We used a machine-learned model to estimate what the named method would give for every value below; these are not calculations or measurements. Some random noise has been added.

ML-HSE06 predicts the interstitial binding energy (relative to the existing neutral cluster and a distant neutral interstitial, positive if bound) for diamond-cubic Ge (Fd-3m) containing the N interstitial attached to the Te2V cluster to be about 1.67 eV.
The predicted work of separation after relaxation for Cu(001) deposited over 2.4 atoms/nm² of N on TaN(110) (rock salt type) (remark: this method has passed no lab check, and failed one on pairs that react), using ML-r²SCAN+rVV10, is about 2.7 J/m2.
Applied to one Ge atom in place of a host Te atom immediately neighbouring an added Mn atom on top of the layer in monolayer MoTe2, ML-HSE06 gives the complex binding energy (sum of the two neutral formation energies minus that of the neutral pair) as 1.5 eV.
System: a single Cl interstitial placed at the Zr5Ge3-on-Si(111) interface (remark: an idealized interface); functional: ML-r²SCAN; bulk-to-interface transfer energy (dopant energy at the best interface site minus that in the semiconductor): about -4.1 eV.
The association energy (energy released on pairing, with all species neutral) obtained with ML-HSE06 for a single Mo adatom with the Be-on-W substitution as its nearest neighbour in monolayer WS2 is 5.4 eV.
For Sn on Si's site next to interstitial Ni in zinc-blende SiGe (F-43m, an ordered alloy), the ML-HSE06 pairing energy (neutral defects, energy released on pairing) is 0.2 eV.
Density functional theory with ML-HSE06 puts the binding energy (positive if they attract) (between neutral defects) for the vacancy-Ag pair (V_C–Ag_i) in zinc-blende CSi at 5.7 eV.
The best-site segregation energy obtained with ML-r²SCAN for the Bi-on-Ge substitution at the Tl (hcp)/Ge(001) interface (remark: an idealized interface) is -1.91 eV.
The predicted interfacial work of separation (both surfaces relaxed, impurity retained by the one that binds it more strongly) for a film of Tl(0001) on rock salt-structured ZrC(001) with 1.4e15 atoms/cm² of B at the interface (remark: not checked against measurements), using ML-r²SCAN, is about 0.85 J/m2.
For Be on a host lattice site sitting between the Ag3Sn (relaxed from COD 9011118) film and the Si(001) surface (remark: an idealized interface), the bulk-to-interface transfer energy (dopant energy at the best interface site minus that in the semiconductor) at the ML-r²SCAN level of theory is -1.06 eV.
Note that the ML-HSE06 pair binding energy (neutral defects, > 0 is attractive) for Sn incorporated on the Ge sublattice neighboring Zr incorporated on the Si sublattice in zincblende SiGe (long-range-ordered alloy) is about 0.48 eV.
Note that the ML-HSE06 E_bind (isolated defects minus complex) for neutral defects for the complex formed by a silicon dopant on an aluminum site and an arsenic dopant on a nitrogen site (Si_Al–As_N) in wurtzite AlN (P6_3mc) is 1.1 eV.
The value we adopt for the ML-r²SCAN+rVV10 work of separation (relaxed separated slabs minus the joined interface, per unit area, with the impurity on its preferred side) of a layer of Ag(111) on a substrate of Ca-terminated orthorhombic perovskite-structured CaTiO3(010) with 12.0 Cl atoms per square nanometre sandwiched between them (remark: this method failed a lab check: a work of adhesion's change between two substrates) is about 1.01 J/m2.
Entry for the Pt(001)/zircon-structured ZrSiO4(100) interface with 12.0 Al atoms per square nanometre (remark: this method failed a lab check: a work of adhesion's change between two substrates): ML-r²SCAN+rVV10 work of separation = 1.96 J/m2.
